Task: estimate the ML-r2SCAN result for Hg4SiTe6 (P2_13).
Answer: largest longitudinal e 0.27 C/m²